Estimates for ideal, clean interfaces

- Pm-3m SmRh(100) on Pm-3m Po(100): ML-estimated r²SCAN+rVV10 work of separation per unit area 2.3 J/m²
- SnSe(111) [Cmcm] on cubic NaBr(100): ML-estimated r²SCAN+rVV10 work of separation per unit area 0.3 J/m²
- P-6m2 TaN(10-10) on F-43m GaAs(110): ML-estimated r²SCAN+rVV10 (remark: this method failed a lab check: work of separation) work of separation per unit area 0.5 J/m²
- Fm-3m GeTe(100) on P42/mnm NiF2(100): ML-estimated r²SCAN+rVV10 work of separation per unit area 0.4 J/m²
- monoclinic MoO2(10-1) on rhombohedral LaAlO3(0001): ML-estimated r²SCAN+rVV10 (remark: this method failed a lab check: work of separation) work of separation per unit area 1.2 J/m²
- cubic NiAl(110) on tetragonal NbPd3(001): ML-estimated r²SCAN+rVV10 work of separation per unit area 4 J/m²
- trigonal GeO2(10-10) on orthorhombic Si2N2O(100): ML-estimated r²SCAN+rVV10 work of separation per unit area 4.8 J/m²
- tetragonal AlGaAs2(001) [zincblende (100)] on hexagonal CuScO2(11-20): ML-estimated r²SCAN+rVV10 work of separation per unit area 1.1 J/m²